Calculated results with some random noise added

formula & space group & system & theory & remark & binding energy E$_{b}$ (F$_\text{O}$ (q = -1) + Si$_\text{Hf}$ (q = -2) + 2 e⁻ → (F$_\text{O}$-Si$_\text{Hf}$) (q = -5), > 0 is attractive) [eV] \\
\hline
HfZrO4 & Pc & F on O's site next to Si on Hf's site, an ordered alloy & approximate HSE & some electrons of F_O–Si_Hf(-5) may be the host's own; F_O–Si_Hf(-5) may not be converged; some electrons of Si_Hf(-2) may be the host's own & 0.49 \\